Estimates for ideal, clean interfaces

Task: estimate the surrogate r²SCAN+rVV10 result for TiO$_{2}$(101) (I4$_{1}$/amd) on a rhombohedral Cs$_{2}$O(0001) substrate.
Answer: work of separation 0.45 J/m^2

Q: What does surrogate r²SCAN+rVV10 give for hexagonal ThIr$_{5}$(0001) on a rhombohedral MoB$_{2}$(10$\bar{1}$4) substrate?
A: The work of separation is 4.36 J/m^2.

Task: estimate the surrogate r²SCAN+rVV10 result for orthorhombic FeAl$_{6}$(100) on a cubic TiTc(110) substrate.
Answer: work of separation 3.81 J/m^2

Q: What does surrogate r²SCAN+rVV10 give for P21/m Ta2Se3(10-1) on P43212 ZnP2(001) (remark: this method failed a lab check: work of separation)?
A: The work of separation is 0.43 J/m^2.

Task: estimate the surrogate r²SCAN+rVV10 result for Im-3m Nb(110) on Fm-3m SnF3(111) (remark: this method failed a lab check: work of separation).
Answer: work of separation 1.7 J/m^2

Task: estimate the surrogate r²SCAN+rVV10 result for cubic TaN(100) on an orthorhombic Pd$_{3}$B(110) substrate.
Answer: work of separation 2.76 J/m^2

Q: What does surrogate r²SCAN+rVV10 give for trigonal Ti$_{2}$O(0001) on a hexagonal Ti$_{3}$Al(20$\bar{2}$1) substrate?
A: The work of separation is 4.45 J/m^2.

Q: What does surrogate r²SCAN+rVV10 give for Co(0001) on WSi2(110) (molybdenum disilicide structure) (remark: this method has passed no lab check, and failed one on pairs that react)?
A: The work of separation is 4.25 J/m^2.